Surrogate-model predictions

According to estimated HSE06, As on Si's site next to Cu on Ge's site in SiGe, ordered as zinc blende (the real alloy is random) has a binding energy of the pair in charge state 0 of 0.92 eV.